Estimated by a model fitted to DFT

| Formula | Theory | Remark | Work of separation [J m⁻²] |
|---|---|---|---|
| Pm-3m MgAu(111) deposited on P-3m1 La2O3(01-11) | estimated r2SCAN+rVV10 | this method failed a lab check: work of separation | 1.12 |